Rough figures, taken from calculations and perturbed at random.

According to approximate r2SCAN with HSE06 band edges, the Schottky barrier Φp for an IrSi/Si(100) Schottky junction, with segregated Zr (remark: this method failed its lab check) equals 1.0 eV.
For ZnCl₂(010) [Pna2₁]/ZnTe(110) [F4̄3m], the barrier height for electrons going from ZnTe to ZnCl₂ expected from approximate r2SCAN+rVV10 with HSE06 band edges is about 0.86 eV.
For the Sn–vacancy pair moving on the Ti sublattice in titania (No. 136, rutile, 4- charge state), approximate r2SCAN gives the upper limit on E_mig for 3D diffusion as about 1.8 eV.
In the case of the Se–O complex (SeS–OS) in 2H-molybdenum(IV) sulfide, the complex binding energy for neutral pair from neutral constituents (positive = bound) from approximate HSE06 is about 0.0 eV.
Note that the approximate HSE06 complex binding energy for (Al_Zr–Hᵢ)× formed from Al_Zr′ + Hᵢ• (positive = bound) for Al on Zr's site next to interstitial H in HfZrO4 (Pc, an ordered alloy) is about 1.52 eV.
Question: For diffusion of interstitial F in zinc(II) oxide (No. 186, wurtzite, 1- charge state), what is the E_mig within the (0 0 1) plane in approximate HSE06? Answer: about 0.84 eV.
Estimated metastable (3+/2+) charge transition level above the VBM for the Ga–N complex (Gaᵢ–N_O) in β-gallia (approximate HSE06): about 0.06 eV.
With exchange and correlation described by approximate HSE06, the metastable (0/-) charge transition level below the CBM for the vacancy–Sn complex (VIn–SnGa) in IGZO (No. 10, ordered arrangement of the alloy atoms) (remark: Sn_Ga–v_In(0) can rearrange into a lower defect; Sn_Ga–v_In(-1) can rearrange into a lower defect; Sn_Ga–v_In can rearrange into a lower defect) is 2.19 eV.
What does approximate r2SCAN+rVV10 with HSE06 band edges give for the barrier height for holes going from WS₂ to PdS₂ of PdS2 on WS2 (remark: this method failed a lab check: barrier for holes)? 0.38 eV.
The approximate HSE06 complex binding energy for neutral pair from neutral constituents (positive = bound) for Al on Ge's site next to Sb on Ge's site in diamond-cubic Ge (Fd-3m) is about 1.6 eV.
For a system consisting of palladium containing dissolved boron at 450 kelvin, the approximate r2SCAN intergranular segregation free energy is -0.41 eV.
According to approximate HSE06 + spin-orbit coupling, the barrier height for holes going from Ge to GaAs₀.₉₃₇₅Sb₀.₀₆₂₅ for the junction between Ge and GaAsSb (Sb fraction 0.0625), strained to Ge (110) equals about 0.5 eV.
The approximate HSE06 data give the segregation energy relative to bulk silicon for H as an interstitial at the interface of Si0.5Ge0.5 on Si(111) (1.95×10¹⁴ per cm²) (remark: the alloy is an ordered stand-in) as about 0.0 eV.
For reference, the approximate HSE06 (0/2-) charge transition level above the VBM for a vacancy of O next to a vacancy of Zr in HfZrO4 (Pc, an ordered alloy) (remark: the host may rearrange around v_O–v_Zr(0)) is about 1.77 eV.
What does approximate r2SCAN+rVV10 with HSE06 band edges give for the barrier height for holes going from Bi₂Te₃ to MoSeS of monolayer MoSeS stacked on monolayer Bi₂Te₃ (remark: this method failed a lab check: barrier for holes)? about 0.57 eV.
The value we adopt for the approximate r2SCAN+rVV10 separation work of the Al-terminated 211 MAX-type Ti₂AlN(0001)/CuZn(110) interface is 3.1 J m⁻².
